RaCdSiS4 (space group Ama2), S on Ra's site by ML-HSE06 (remark: further charges may be stable) → transition level above valence band (0/-1) 1.73 eV
SrCaAlSbO6 (space group Pc) by ML-r2SCAN → electron effective mass 0.44 electron masses
tungsten (110) on a ruthenium diboride (110) (ruthenium diboride type) substrate by ML-r2SCAN+rVV10 (remark: this method failed a lab check) → work of separation 5.14 J/m²
Ni₄₉Zr₃₀C₂₁ metallic glass (at.%) by ML-r2SCAN (remark: a learned potential made the glass) → density 7.53 g/cm³
trigonal Co₂AlSi₂ (011̄1)/silica (100) [P4₁2₁2] by ML-r2SCAN+rVV10 (remark: this method failed a lab check) → work of separation 2.30 J/m²
YMnSiO₅ (space group C2/c, monoclinic) by ML-r2SCAN → static dielectric constant 15.5
Lu₂MgSe₄ (space group Fd3̄m, cubic), (310) facet by ML-r2SCAN → surface energy 0.70 J/m²
Rb₃GdSc₂O₆ (space group P6₃/mcm, hexagonal), hydrogen in an interstitial position by ML-r2SCAN with HSE06 band edges (remark: further charges may be stable) → transition level above valence band (0/-1) 3.54 eV
TlAsO₂ (space group Ama2, orthorhombic) by ML-r2SCAN (remark: without LO-TO splitting) → highest zone-center phonon 726 cm⁻¹
CeAuAsO (space group P4/nmm, tetragonal) by ML-HSE06 → estimated band gap 0.00 eV
Y₄Pd₂In₅ (space group P2/m, monoclinic) by ML-r2SCAN → plasma frequency 3.90 eV
Tm2Si2O7 (space group Cc) by ML-r2SCAN → formation energy -3.51 eV per atom